The following values are all machine-learning estimates of the named functional's results, rather than calculations or measurements. Some random noise has been added.

Our estimated HSE06 estimate of the binding energy (neutral pair relative to its separate neutral parts, positive if bound) for the 1NN complex of Sb substituting for O with Mo occupying one Cu site in cuprite Cu2O is 2.0 eV.
The segregation energy (best interface site versus semiconductor bulk, negative values favour pile-up) for Sb on the Si sublattice at the plane of contact between YC2 (relaxed from COD 1532420) and Si(110) (remark: an idealized interface), according to estimated r2SCAN, is -1.2 eV.
Using estimated HSE06, we find that the neutral-state binding energy for ZnO with an extra Fe atom between lattice sites sitting right next to interstitial B is about 1.58 eV.
We report the estimated HSE06 interstitial trapping energy for the dopant-decorated vacancy NV in Ge (Fd-3m) after capturing the Mo interstitial (remark: all defects neutral) as 4.8 eV.
For reference, the estimated HSE06 neutral binding energy (referenced to the two isolated neutral defects, positive if pairing is favoured) for one Sc atom in an interstitial position paired with an interstitial N atom at nearest-neighbour distance in SiGe (F-43m) is about 2.84 eV.
The value we adopt for the estimated HSE06 binding energy (cost of moving the two defects far apart, all species neutral) of one Zn atom in an interstitial position paired with Ti substituting for Si at nearest-neighbour distance in Si is 3.3 eV.
Estimated r2SCAN predicts the energy of segregation (dopant at the optimal interface site minus dopant in the semiconductor) for Ni3Ge (Cu3Au type) on Si(111) with the Mg-on-Si substitution at the interface (remark: an idealized interface) to be -2.75 eV.
For Ir(111) bonded to fluorite-type SrF2(110) with O impurities at 4.3e14 cm⁻² in between (remark: this method failed a lab check: a work of adhesion's change between two substrates), we find the estimated r2SCAN+rVV10 relaxed work of separation to be about 0.4 J/m2.
Our estimated r2SCAN estimate of the segregation energy (negative when the best interface site is more stable than a site inside the semiconductor) for one Mg atom in place of a host Si atom at the interface between Sc3Si5 and SiGe(001) (remark: an idealized interface) is about -2.1 eV.
With estimated HSE06, the pairwise binding energy for zinc-blende ZnTe with a vacancy on the Te sublattice sitting right next to the O_i defect (remark: all defects neutral) is 4.1 eV.
Here the segregation energy for one Cr atom in an interstitial position at the NbSi2/SiGe(001) interface (remark: an idealized interface) is given by estimated r2SCAN as -3.3 eV.
Note on the Ir(001)/Ni2Si(210) (Co2Si structure) junction incorporating 0.62 ML of F (remark: not checked against measurements): work of separation (relaxed separated slabs minus the joined interface, per unit area, with the impurity on its preferred side) with estimated r2SCAN is 1.0 J/m2.
Estimated r2SCAN | the Cu interstitial at the interface of Nb3Ir on Si(111) (remark: an idealized interface) | segregation energy per atom (most stable interface position minus a position inside the semiconductor) | -1.30 eV
We report the estimated HSE06 cluster binding energy (isolated neutral vacancy and dopants minus the neutral cluster) for the Bi3GaV cluster in germanium as 5.2 eV.
